Values estimated by a neural network for real and hypothetical materials (not simulated directly)

We ran ML-r²SCAN+rVV10 on monoclinic Al5B4H (C2/c) and found that its Young's modulus of elasticity is 219 GPa. We ran ML-r²SCAN+SOC on cubic PdAg2Br6 (Fm-3m) and found that its spin-splitting coefficient αCB is 0.0000 eV Å. We ran ML-r²SCAN shifted to the HSE06 gap on RaSrNiUO6 (F-43m) and found that its energy at which direct absorption first reaches 1 per micrometre is 4.10 eV. When CaPd3Sn (Cmcm) is calculated with ML-r²SCAN, the reflectivity for light of wavelength 650 nm is 59.2 %.